# Neural-network predictions for possibly hypothetical materials (not simulated directly)

- Pt2CsP2 (C2/m): ML-r2SCAN Fermi velocity vF (rms) 6.37 ×10⁵ m/s